Ba2TiSe5 (space group P21/c) was studied in ML-r2SCAN+rVV10, where its modulus of rigidity equals 16 GPa. The (211) surface of Zn2ReB2 (space group P4/mbm) was studied in an ML model of the study of adsorption in HSE06 (starting from r2SCAN's structures), where its H adsorption energy (HSE06) equals -0.9 eV. Within ML-DFT (r2SCAN), F4HgMoO (space group #108) is found to have an optical dielectric constant calculated with r2SCAN of 3.3. The (311) surface of Ti4SiTe2 (space group Cmmm) was studied in ML-DFT (r2SCAN), where its WF equals 3.9 eV. Within ML-r2SCAN+rVV10, SiO2-CaO-Al2O3 glass (molar ratio 51.7:36:12.4) (remark: a learned potential made the glass) is found to have a Young's modulus of 77 GPa. Interstitial Sb in BiSbO4 (space group P-1) was studied in ML-r2SCAN with HSE06 band edges (remark: further charges may be stable), where its E(0/-) - E_VBM equals 3.0 eV. ordered Cd0.125Zn0.875P2 (0 1 0) (space group #7) (from the bulk band edges) was studied in ML-r2SCAN+rVV10, where its IP equals 5.2 eV. Within ML-r2SCAN+rVV10, Ca2I6Pu (space group #57) is found to have a bulk modulus B_0 of 19 GPa. Within ML-r2SCAN+rVV10, SiO2-TiO2-P2O5-ZrO2 glass (molar ratio 77.1:12.5:4.2:6.2) (remark: a learned potential made the glass) is found to have a formation energy relative to the pure elements of -3.0 eV per atom. Within ML-DFT (r2SCAN), N2TiW3 (11-20) (space group #194) is found to have a surface energy γ of 2.8 J/m^2. Within ML-r2SCAN+rVV10 with HSE06 band edges, Fm-3m NiSi2(111) on P63mc PbI2(0001) [4H polytype] (remark: this method failed a lab check) is found to have an electron barrier height of 0.0 eV. Al3Ta on top of a-SiO2 was studied in ML-DFT (r2SCAN) (remark: a learned potential made the glass), where its unrelaxed interfacial separation energy per unit area equals 0.8 J/m^2. Palladium at the selenium position in barium triselenide (space group #113) was studied in ML-r2SCAN+rVV10 with HSE06 band edges (remark: further charges may be stable), where its E(0/-) - E_VBM equals 1.2 eV. MgO6Sn2Te (1 1 0) (space group #225) (from the bulk band edges) was studied in ML-DFT (r2SCAN), where its IP equals 5.6 eV. RuOsSi4 (space group Cmce) was studied in ML-DFT (r2SCAN), where its predicted band-gap energy equals 0.8 eV. Within ML-r2SCAN+rVV10 with HSE06 band edges, P63mc CdBr2(0001) [4H polytype] on I-42m Cu2HgSiTe4(001) is found to have a valence band offset of CdBr2 with respect to Cu2HgSiTe4 of -3.3 eV.